{"formula": "Co3Pd4(112) slab", "sg": "C2/m", "xc": "ML-RPBE", "energy of adsorption of CH3 (GGA-RPBE) [eV]": 0.84}